These calculated values have been blurred a little, so none is exact

| compound | symmetry | case | theory | remark | result |
|---|---|---|---|---|---|
| monoclinic HfO2 | P21/c | Sc_Hf-Sn_Hf complex | approximate HSE06 | - | charge-neutral pair binding energy 0.08 eV |
| 4H-SiC | - | one Ti atom in place of a host Si atom in the first coordination shell of N at an interstitial site | approximate HSE06 | Ti_Si–N_i can rearrange into a lower defect; N_i can rearrange into a lower defect | binding energy (positive if they attract) (Ti_Si(0) + N_i(+2) → Ti_Si–N_i(+2)) 0.6 eV |
| β-Ga2O3 | - | C_O substitution next to substitutional Fe on the Ga sublattice | approximate HSE06 | - | pair binding energy (C_O(+3) + Fe_Ga(0) → C_O–Fe_Ga(+3)) 0.53 eV |
| zinc-blende GaAs | - | Ga-on-As substitution and substitutional Se on the As site side by side | approximate HSE06 | - | stabilization energy of the pair in Ga_As(0) + Se_As(+1) → Ga_As–Se_As(+1) -0.56 eV |